At the ML-HSE06 hybrid DFT level, F on O's site in TiO2 (Pbca) (remark: further charges may be stable) shows a transition level above valence band (+1/0) of 3.74 eV.